formula	symmetry	system	theory	remark	result
YbGeF	#166	-	ML-r²SCAN	-	K0 74 GPa
sodium copper palladium fluoride NaCuPdF6	#102	-	ML-r²SCAN	-	estimated energy band gap 0.1 eV
platinum silicide Pt3Si	#11	v_Si^{×} defect, Si-rich	ML-r²SCAN	-	formation energy 2.6 eV
hafnium vanadium selenide HfVSe	#129	(001) facet	ML-RPBE	-	RPBE-calculated hydrogen adsorption energy ΔE_H* 0.9 eV
largely disordered Zn3Pt on amorphous Al2O3	-	-	ML-r²SCAN	a learned potential made the glass	unrelaxed W_sep 1.3 J m⁻²
Nb4BiTeSe2	#47	-	ML-r2SCAN+rVV10	-	K0 83 GPa
magnesium manganese zinc sulfide Mg2Mn3Zn15S20	#6	-	ML-HSE06	-	ε∞ 5.0
amorphous Sb58Nb22B20 oxide	-	-	ML-r2SCAN with HSE06's shift	a learned potential made the glass; this method failed a lab check	estimated optical band gap (Tauc) 3.8 eV
HfN(100) [Fm-3m] deposited on ZnGeN2(010) [Pna21]	-	-	ML-r2SCAN+rVV10	this method failed a lab check	work per unit area to separate the interface into two free surfaces 2.7 J m⁻²
chalcopyrite AgAlTe2	-	N_Te defect, in the growth that favours it most	ML-r2SCAN+rVV10 with HSE06 band edges	further charges may be stable	formation energy ΔEf with the Fermi level at the center of the bandgap 2.5 eV
1L MoS2 supported on Zr(0001)	-	-	ML-r2SCAN+rVV10 with HSE06 band edges	this method failed a lab check	ΦBn 0.8 eV
BaF2(111) [Fm-3m] deposited on Ag2BaGeS4(100) [I-42m]	-	-	ML-r2SCAN+rVV10	this method failed a lab check	work per unit area to separate the interface into two free surfaces 0.4 J m⁻²
CuMg2GaS4	I-4	-	ML-r2SCAN and r2SCAN+rVV10	-	static dielectric constant ε0 7
Ge0.18As0.15Se0.55S0.12 glass	-	-	ML-r2SCAN+rVV10	a learned potential made the glass	elastic modulus 14 GPa
AgAlO2	P63/mmc	Mg on Al's site	ML-HSE06	further charges may be stable	(0/+) level relative to the valence band maximum 0.0 eV
zirconium germanide Zr5Ge3	#193	v_Zr^{×} defect, Zr-rich	ML-r²SCAN	-	formation energy 2.5 eV
scandium molybdenum nitride Sc2MoN4	#13	-	ML-r²SCAN	-	modulus of elasticity in shear 97 GPa
Ba2Zr6BBr17	#87	-	ML-r2SCAN+rVV10	-	modulus of elasticity in shear 15 GPa
Co3NiGe3F15	#18	-	ML-r2SCAN+U	-	estimated energy band gap 3.7 eV
scandium tantalum niobium oxide Sc10TaNb9O40	#3	-	ML-r²SCAN	-	optical dielectric constant calculated with r2SCAN 5.0
intermetallic Zr6CaSn	#225	-	ML-r2SCAN+rVV10	-	ΔHf -0.1 eV atom⁻¹
amorphous In57Si26Zn17 oxide	-	-	ML-r2SCAN+rVV10	a learned potential made the glass	mass density ρm 5.5 g cm⁻³
MgGeN2	#122	(102) facet	ML-r2SCAN+rVV10	-	surface formation energy 2.3 J m⁻²
CuV2Se2O2	#216	-	ML-r²SCAN	-	K0 116 GPa